Estimates for ideal, clean interfaces

P21/c Ag2SiS3(001) deposited on I4/mmm CaO2(001) by ML-r²SCAN+rVV10 => work of separation (WoS) 0.4 J m-2
Pm-3m ThRh3(110) deposited on I4/mcm BaTe2(112) by ML-r²SCAN+rVV10 (remark: this method failed a lab check: work of separation) => work of separation (WoS) 2.4 J m-2